Estimated by a model fitted to DFT

Q: What does surrogate r2SCAN+rVV10 give for a tetragonal MnIr(101)/hexagonal Ho(10-10) stack?
A: The interface separation energy is 3.44 J m⁻².